Estimates, from a fitted model

For each compound: ML-estimated fundamental band gap [eV]; ML-estimated enthalpy of formation ΔH_f [eV/atom]; ML-estimated Debye temperature [K]
VK1.6Cs0.4Br3O11 is 2.91 -0.74 240
KO2Rh is 1.85 -1.32 440
YbSmO3 is 4.20 -3.78 400
CeFeO3 is 1.72 -2.88 450
K3NaSi2Mo2O12 is 3.47 -2.47 380
Ta0.05Nb0.95CuO3 (C2/m) is 1.92 -2.17 310
cadmium zirconate (CdZrO3) (R-3) is 4.58 -2.80 410
CsNb2Tl8BS11 is 2.06 -0.71 140
KIO2Cl2 (Pca2_1) is 3.61 -1.02 160
CsAs0.1Sb1.9S4 is 2.00 -0.60 170
K3SmBr6 (R-3) is 4.85 -2.10 140
Zn0.68S0.7Ga0.32P0.3 is 2.71 -0.87 360
Sm0.2La1.8TeO6 is 4.24 -2.83 380
RbSb0.3Al0.7 is 0.99 -0.31 170
Y0.25LuSc0.75Fe2O6 is 1.85 -2.81 510
K2Si2Se5 is 2.90 -0.98 160